Approximate values from a learned model for materials that may not exist (not simulated directly).

With ML-hybrid DFT (HSE06), we obtain for the CoF4K2(11-1) surface [P21/c] (from the bulk band edges) a VBM depth below vacuum of 5.70 eV.
With ML-r2SCAN+rVV10, we obtain for the GeMnTaZr3(21-30) surface [P63mc] an electron work function of 3.62 eV.